ML estimates (not first-principles results)

crystal, space group, case, theory, activation energy for migration [eV]
CaZrO3, R-3, "oxygen vacancy migration, ion charge: -2, path: the easiest", ML-r2SCAN+U on a learned potential's paths, 0.9